Rough figures, taken from calculations and perturbed at random

| Formula | Space group | Case | Theory | Remark | Result |
|---|---|---|---|---|---|
| alpha-Al2O3 | - | complex of a Hf atom occupying an Al site and a Si_Al substitution | approximate HSE06 | Hf_Al–Si_Al(-4) can rearrange into a lower defect; some electrons of Hf_Al–Si_Al(-4) may be the host's own | transition level below conduction band (-2/-4) 0.36 eV |
| 4H-SiC | P63mc | one Mg atom in place of a host Si atom with a single Ti atom replacing Si as its nearest neighbour | approximate HSE06 | - | CBM-referenced depth of ε(-1/-2) 2 eV |
| wurtzite GaN | P63mc | substitutional As on the N sublattice paired with substitutional O on the N sublattice | approximate HSE06 | - | ε(+2/+1) measured down from the conduction band edge 3.39 eV |